Compound; Symmetry; Case; Functional; Result
(111) cubic IrRh4Pb surface; F-43m; -; ML-RPBE; DFT-RPBE adsorption energy E_ads of C 1.59 eV
(001) tetragonal La4In2As4Rh9 surface; P4/nmm; -; ML-DFT (r2SCAN); meta-GGA (r2SCAN) adsorption energy for *H -0.31 eV
(100) tetragonal SrCoAgGe surface; P4/nmm; -; ML-DFT (r2SCAN); meta-GGA (r2SCAN) adsorption energy for *F -2.59 eV
(001) orthorhombic CrPtGa surface; Pnma; -; ML-DFT (r2SCAN); OH adsorption energy using the regularized-restored SCAN (r²SCAN) functional -0.83 eV
FeNi2B; Pnma; (210) surface; ML-RPBE; DFT-RPBE adsorption energy E_ads of H -0.54 eV
NiMnO3; R-3; (0001) surface; ML-RPBE; adsorption energy of OH calculated with the RPBE functional 1.13 eV
(0001) hexagonal Y3Cu8Mg19 surface; P63/mmc; -; ML-RPBE; DFT-RPBE adsorption energy E_ads of N -1.05 eV
(01-14) trigonal Ca2Al2O5 surface; P-3m1; -; an ML model of the study of adsorption in HSE06+D4 (starting from r²SCAN's structures); ΔE_H* (HSE06+D4) 0.50 eV